| formula | space group | case | method | remark | result |
|---|---|---|---|---|---|
| Rb16STi15O40 | Cm | neutral oxygen vacancy (V_O), under oxygen-rich conditions | ML-r²SCAN+U | - | E_form 2.31 eV |
| a-SiO2/a-HfO2 heterostructure with a ternary oxide interlayer of 50 cation% Mg and 50 cation% Ho at a cation sheet density of 10.9×10¹⁴ cm⁻² | - | - | ML-r2SCAN | a learned potential made the glass; this method failed a lab check; the HfO2 is largely crystalline | threshold voltage shift ΔVth -0.335 V |
| Ni5S8 | F-43m | pair of Ni_S and S_Ni antisite defects, charge: 0 | ML-r2SCAN | - | close anti-site pair energy 2.90 eV |
| Zr3Ir on c-BN(001) | - | - | ML-r²SCAN with HSE06 band edges | this method failed a lab check | electron injection barrier 3.50 eV |
| MgTa2As2O11 | Cm | - | ML-HSE06 | - | clamped-ion dielectric permittivity ε(∞) 3.53 |
| LiMgCl3 | R3c | - | ML-r²SCAN+rVV10 | - | modulus of rigidity (G) 22.0 GPa |
| ZnScNOF6 | Ima2 | - | ML-HSE06+D3 | - | estimated bandgap energy 4.57 eV |
| CeBi2O4S | P4/mmm | - | ML-r2SCAN | - | CBM effective mass 14.9 m₀ |
| Sr3Mo2O9 | Fddd | - | ML-r2SCAN | - | static k value 19.2 |
| WAlSr3N5 | P1 | - | ML-r2SCAN | - | clamped-ion dielectric permittivity ε(∞) 4.98 |
| TlCl(110)/Zn2V2O7(110) junction | - | - | ML-r²SCAN+rVV10 with HSE06 band edges | - | barrier height for holes going from TlCl to Zn2V2O7 1.53 eV |
| TiMgK3Br9 | P6_3 | - | ML-r2SCAN | - | clamped-ion permittivity ε∞ computed with the r2SCAN functional 3.41 |
| TaSbO4 | P-421m | (100) surface | ML-r²SCAN+U | - | specific surface energy 0.59 J m⁻² |
| RuAu5S4 | P2/m | - | ML-r2SCAN | - | enthalpy of formation -0.13 eV/atom |
| AlHgCuAgTe4 | I-4 | - | ML-r²SCAN+rVV10 | - | K0 52 GPa |
| BaSi/AlN(000-1) interface | - | - | ML-r2SCAN | - | interface energy per unit area 1.68 J m⁻² |
| KNaSi2O5 | P-1 | - | ML-r²SCAN+rVV10 | - | effective mass (holes) 11.1 m₀ |
| iron(II) niobate (110) surface | P4_2/mnm | - | ML-r2SCAN | - | ionization potential 4.74 eV |
| amorphous SiO2/HfO2 interface modified by an oxide layer of 50 at.% Mg and 50 at.% Ti on a cation basis | - | - | ML-r2SCAN | a learned potential made the glass; this method failed a lab check; the HfO2 is largely crystalline | threshold voltage shift ΔVth -0.180 V |
| LuGdRb2O4 | P2/m | - | ML-r²SCAN+rVV10 | - | CBM effective mass 0.62 m₀ |
| BeO(11−20)–Re(0001) interface | - | - | ML-r²SCAN+rVV10 with HSE06 band edges | - | electron injection barrier 5.18 eV |
| Y3SbO3 | C2/m | 300 K | ML-r2SCAN | - | lattice thermal conductivity without isotope scattering 2.48 W/(m·K) |
| NiSi2/SiGe(110) interface | - | - | ML-r2SCAN | - | interface energy per unit area 0.92 J m⁻² |
| amorphous (WO3)0.69(GeO2)0.31 | - | - | ML-r2SCAN | a learned potential made the glass | ε(0) 8.8 |